Estimates for ideal, clean interfaces

compound, method, work of interfacial separation [J/m²]
cubic BaF₂(110)/cubic InAs(100) stack, ML-predicted r2SCAN+rVV10, 0.6